Estimates for ideal, clean interfaces

{"formula": "Pm-3m TbMg(111)/Fm-3m ZrB12(111) stack", "xc": "surrogate r2SCAN+rVV10", "work of separation (WoS) [J m-2]": 4.19}
{"formula": "P2_1/c MoO2(010)/Fd-3m MgAl2O4(111) stack", "xc": "surrogate r2SCAN+rVV10", "remark": "this method failed a lab check: work of separation", "work of separation (WoS) [J m-2]": 1.62}
{"formula": "Fm-3m TiN(100) on P6/mmm ScB2(10-11)", "xc": "surrogate r2SCAN+rVV10", "work of separation (WoS) [J m-2]": 2.01}
{"formula": "P4/mbm Nb3B2(110)/R-3c Ga2O3(0001) stack", "xc": "surrogate r2SCAN+rVV10", "remark": "this method failed a lab check: work of separation", "work of separation (WoS) [J m-2]": 2.74}
{"formula": "Pm-3m TiRe(111)/Fm-3m Al(111) stack", "xc": "surrogate r2SCAN+rVV10", "work of separation (WoS) [J m-2]": 4.7}
{"formula": "Immm V3B4(001)/Fm-3m Co2MnAl(100) stack", "xc": "surrogate r2SCAN+rVV10", "work of separation (WoS) [J m-2]": 5.2}
{"formula": "I-42m V3S(100)/P6_3/mmc MnAs(10-10) stack", "xc": "surrogate r2SCAN+rVV10", "work of separation (WoS) [J m-2]": 2.53}
{"formula": "P4/mmm MnPt(001)/C2/m CuAl(10-1) stack", "xc": "surrogate r2SCAN+rVV10", "work of separation (WoS) [J m-2]": 3.37}
{"formula": "I4_1/amd Mg2NF(001)/Pm-3m Ca3PN(100) stack", "xc": "surrogate r2SCAN+rVV10", "work of separation (WoS) [J m-2]": 0.82}
{"formula": "P6/mmm ZrB2(10-11)/Fm-3m CoSi2(110) stack", "xc": "surrogate r2SCAN+rVV10", "work of separation (WoS) [J m-2]": 3.58}
{"formula": "I4/mcm Ta2Ni(110) on P63/mmc SrCuAs(0001)", "xc": "surrogate r2SCAN+rVV10", "remark": "this method failed a lab check: work of separation", "work of separation (WoS) [J m-2]": 1.25}
{"formula": "P4/mmm MnPt(110) on I4/mmm Gd2BiO2(101)", "xc": "surrogate r2SCAN+rVV10", "work of separation (WoS) [J m-2]": 2}
{"formula": "Fm-3m VN(100)/Pnma SrRuO3(010) stack", "xc": "surrogate r2SCAN+rVV10", "work of separation (WoS) [J m-2]": 3.72}
{"formula": "P4/mmm MnAl(001)/Pm-3m TbMg(111) stack", "xc": "surrogate r2SCAN+rVV10", "work of separation (WoS) [J m-2]": 2.64}
{"formula": "I4/mmm NbGa3(112)/Pca2_1 ZrO2(100) stack", "xc": "surrogate r2SCAN+rVV10", "remark": "this method failed a lab check: work of separation", "work of separation (WoS) [J m-2]": 1.48}
{"formula": "I4/mcm TiSb2(110)/Pm-3n V3Si(111) stack", "xc": "surrogate r2SCAN+rVV10", "work of separation (WoS) [J m-2]": 3.09}
{"formula": "Cmcm HfSi2(010) on C2/m TaSb2(10-1)", "xc": "surrogate r2SCAN+rVV10", "work of separation (WoS) [J m-2]": 1.99}
{"formula": "R-3m As(0001)/P2_13 PdGa(100) stack", "xc": "surrogate r2SCAN+rVV10", "work of separation (WoS) [J m-2]": 0.91}
{"formula": "I4/mcm Ta2Ni(110)/R-3 ZnPdF6(0001) stack", "xc": "surrogate r2SCAN+rVV10", "remark": "this method failed a lab check: work of separation", "work of separation (WoS) [J m-2]": 6.73}
{"formula": "P4/mmm Sr2Nb5O9(001)/Pnma Ni3B(010) stack", "xc": "surrogate r2SCAN+rVV10", "work of separation (WoS) [J m-2]": 2.41}
{"formula": "Pm-3m ScAl3(100)/F-43m InP(110) stack", "xc": "surrogate r2SCAN+rVV10", "remark": "this method failed a lab check: work of separation", "work of separation (WoS) [J m-2]": 1.38}
{"formula": "Fm-3m TiC(100)/Pnnm FeAs2(101) stack", "xc": "surrogate r2SCAN+rVV10", "remark": "this method failed a lab check: work of separation", "work of separation (WoS) [J m-2]": 2.3}
{"formula": "Pm-3m HfIr3(111)/P-3m1 SrMg2Sb2(0001) stack", "xc": "surrogate r2SCAN+rVV10", "remark": "this method failed a lab check: work of separation", "work of separation (WoS) [J m-2]": 2.03}
{"formula": "Imm2 Cu2GeTe3(010)/Ibam SiSe2(110) stack", "xc": "surrogate r2SCAN+rVV10", "remark": "this method failed a lab check: work of separation", "work of separation (WoS) [J m-2]": 0.25}
{"formula": "Im-3m Ta(110)/F-43m GaAs(111)B stack", "xc": "surrogate r2SCAN+rVV10", "remark": "this method failed a lab check: work of separation", "work of separation (WoS) [J m-2]": 3.12}
{"formula": "P2_13 PdGa(111)/Fm-3m K2Te(111) stack", "xc": "surrogate r2SCAN+rVV10", "remark": "this method failed a lab check: work of separation", "work of separation (WoS) [J m-2]": 0.57}
{"formula": "Rh(001) on ZnTiO3(0001) (ilmenite structure)", "xc": "surrogate r2SCAN+rVV10", "remark": "this method failed a lab check: a work of adhesion's change between two substrates", "interfacial cleavage energy [J m-2]": 1.56}
{"formula": "Pm-3m KMgH3(110)/Pnma MoO3(100) stack", "xc": "surrogate r2SCAN+rVV10", "work of separation (WoS) [J m-2]": 0.58}
{"formula": "P6/mmm LaGa2(10-12) on Pm-3m YPd3(100)", "xc": "surrogate r2SCAN+rVV10", "work of separation (WoS) [J m-2]": 2.99}
{"formula": "I4/mcm W5Si3(100) on P4/nmm ZrSiS(001)", "xc": "surrogate r2SCAN+rVV10", "work of separation (WoS) [J m-2]": 1.48}
{"formula": "Fm-3m Pd(110) on I4/mmm Na4OI2(001)", "xc": "surrogate r2SCAN+rVV10", "remark": "this method failed a lab check: work of separation", "work of separation (WoS) [J m-2]": 0.87}
{"formula": "P6_3/mmc Ti2AlC(0001)/Pm-3m SrHg(100) stack", "xc": "surrogate r2SCAN+rVV10", "work of separation (WoS) [J m-2]": 2.6}